Estimated by a model fitted to DFT

Formula  Theory  Remark  Result
MoO₂ (010) [P2₁/c]/PbClF (001) [P4/nmm] junction  ML-estimated r2SCAN+rVV10  this method failed a lab check: work of separation  work of interfacial separation 0.33 J m-2
Cu₂GeTe₃ (121) [Imm2]/ZrS (001) [P4/nmm] junction  ML-estimated r2SCAN+rVV10  -  work of interfacial separation 0.69 J m-2
MoSi₂ (001) [I4/mmm]/NiAs (10-11) [P6₃/mmc] junction  ML-estimated r2SCAN+rVV10  -  work of interfacial separation 2.89 J m-2
Zr₅Si₃ (0001) [P6₃/mcm]/Rh (110) [Fm-3m] junction  ML-estimated r2SCAN+rVV10  -  work of interfacial separation 5.77 J m-2
NiAl (110) [Pm-3m]/Hf₃Te₂ (001) [I4/mmm] junction  ML-estimated r2SCAN+rVV10  -  work of interfacial separation 0.5 J m-2
Pnnm NiSb2(010) on Pm-3m LuMg(100)  ML-estimated r2SCAN+rVV10  -  work of interfacial separation 2.44 J m-2
Pm-3m YPt3(110) on Im-3m Ta(100)  ML-estimated r2SCAN+rVV10  -  work of interfacial separation 5.51 J m-2
PdCoO₂ (01-15) [R-3m]/Rb₂O (111) [Fm-3m] junction  ML-estimated r2SCAN+rVV10  this method failed a lab check: work of separation  work of interfacial separation 0.96 J m-2
Pd (110) [Fm-3m]/CsICl₂ (01-12) [R-3m] junction  ML-estimated r2SCAN+rVV10  this method failed a lab check: work of separation  work of interfacial separation 1.23 J m-2
GaAs (100) [F-43m]/Ge (100) [Fd-3m] junction  ML-estimated r2SCAN+rVV10  -  work of interfacial separation 1.84 J m-2
Co₂MnAl (110) [Fm-3m]/HoS (100) [Fm-3m] junction  ML-estimated r2SCAN+rVV10  -  work of interfacial separation 2.12 J m-2
CuS (0001) [P6₃/mmc]/Bi₂Ti₄O₁₁ (201) [C2/c] junction  ML-estimated r2SCAN+rVV10  this method failed a lab check: work of separation  work of interfacial separation 0.64 J m-2
Ti (0001) [P6₃/mmc]/ZnSe (110) [F-43m] junction  ML-estimated r2SCAN+rVV10  this method failed a lab check: work of separation  work of interfacial separation 2.32 J m-2
PtSb (10-11) [P6₃/mmc]/Nb₃Al₂C (110) [P4₁32] junction  ML-estimated r2SCAN+rVV10  -  work of interfacial separation 3.54 J m-2
YZn (100) [Pm-3m]/TaON (100) [P2₁/c] junction  ML-estimated r2SCAN+rVV10  this method failed a lab check: work of separation  work of interfacial separation 3.19 J m-2
AlSb (111)B [F-43m]/GeSe (100) [Pnma] junction  ML-estimated r2SCAN+rVV10  -  work of interfacial separation 0.64 J m-2
Fd-3m Si(100) on P-42m AgIn5Se8(001)  ML-estimated r2SCAN+rVV10  -  work of interfacial separation 1.06 J m-2
LaCu₂ (10-11) [P6/mmm]/WC (10-11) [P-6m2] junction  ML-estimated r2SCAN+rVV10  -  work of interfacial separation 3.09 J m-2
Fm-3m CoSi2(110) on C2/c BiO2(100)  ML-estimated r2SCAN+rVV10  this method failed a lab check: work of separation  work of interfacial separation 1.25 J m-2
AgGaTe₂ (101) [I-42d]/YNiSb (110) [F-43m] junction  ML-estimated r2SCAN+rVV10  -  work of interfacial separation 1.32 J m-2
NiCl₂ (0001) [R-3m]/Na₂S (111) [Fm-3m] junction  ML-estimated r2SCAN+rVV10  -  work of interfacial separation 0.25 J m-2
Pnnm OsP2(101) on Pnma CuSbS2(001)  ML-estimated r2SCAN+rVV10  -  work of interfacial separation 1.16 J m-2
K₃Sb (10-11) [P6₃/mmc]/SiSe₂ (110) [Ibam] junction  ML-estimated r2SCAN+rVV10  -  work of interfacial separation 0.37 J m-2
Fm-3m HoTe(100) on I41/amd WB(001)  ML-estimated r2SCAN+rVV10  -  work of interfacial separation 2.08 J m-2
LaVO₄ (010) [P2₁/c]/Pr₂O₃ (0001) [P-3m1] junction  ML-estimated r2SCAN+rVV10  -  work of interfacial separation 1.1 J m-2
WSi₂ (110) with a Sb (0001) overlayer  ML-estimated r2SCAN+rVV10  this method has passed no lab check, and failed one on pairs that react  work of separation (WoS) 1.46 J m-2
Ti₈C₅ (0001) [R-3m]/BP (111)A [F-43m] junction  ML-estimated r2SCAN+rVV10  this method failed a lab check: work of separation  work of interfacial separation 4.94 J m-2
NbB₂ (10-11) [P6/mmm]/ScSb (100) [Fm-3m] junction  ML-estimated r2SCAN+rVV10  -  work of interfacial separation 1.85 J m-2
Cs₂ZrCl₆ (100) [Fm-3m]/Rb₂PtCl₆ (100) [Fm-3m] junction  ML-estimated r2SCAN+rVV10  -  work of interfacial separation 0.29 J m-2
R-3m Ge4As2Te7(0001) on P-3m1 La2O2Se(0001)  ML-estimated r2SCAN+rVV10  -  work of interfacial separation 0.45 J m-2
K₂PtS₂ (011) [Immm]/AgGaS₂ (101) [I-42d] junction  ML-estimated r2SCAN+rVV10  -  work of interfacial separation 0.64 J m-2
Ni₂Ge (100) [Pnma]/CoSi₂ (110) [Fm-3m] junction  ML-estimated r2SCAN+rVV10  -  work of interfacial separation 2.99 J m-2